# Neural-network predictions for known or invented materials

Compound  Symmetry  System  Method  Remark  Result
BaMg₁₂Ru₄  Im3̄, #204  -  ML-r²SCAN  -  average linear thermal expansivity at room temperature 13.1 ppm/K
Na2Zn3Se4  Cmc21  -  ML-r2SCAN+rVV10  -  heat of formation -0.97 eV/atom
Cu6IrO8  Immm  -  ML-r2SCAN+U  without LO-TO splitting  maximum zone-center phonon frequency (no LO-TO splitting) 636 cm-1
a-Nb₀.₆Y₀.₄O₁.₈N₀.₂/GaN insulator-semiconductor interface  -  -  ML-r2SCAN with hybrid band edges  a learned potential made the glass; this method failed a lab check  electron tunneling barrier 0.79 eV
O₄₀PaTa₈V₇  Cm, #8  -  ML-r²SCAN  -  static dielectric constant 28.0
Pb3O4  P-421c  Sn on O's site  ML-HSE06  further charges may be stable  (−/0) acceptor level above the valence band 1.53 eV
Ag₄HgSi₂Te₇ (001)  Cc, #9  -  ML-r²SCAN  -  surface formation energy 0.23 J m-2
Cmcm CaSO₄(001)/Fm3̄m CeO₂(110)  -  -  ML-r2SCAN+rVV10 with HSE06 band edges  -  valence band step from CeO₂ to CaSO₄ -0.91 eV
Ca₄Se₃Si₂Te₅ (100)  P1, #1  -  ML-r2SCAN+rVV10  -  surface formation energy 0.41 J m-2
Au₂CdGeS₄  P1̄, #2  -  ML-HSEsol  -  predicted electronic band gap 2.18 eV
Os-doped Ta at 800 K  -  -  ML-r²SCAN  -  Gibbs free energy of grain boundary segregation -0.36 eV
Ti  P6₃/mmc, #194  dilute-limit Bi incorporation  ML-r²SCAN  -  dissolution energy from the elemental solute -0.36 eV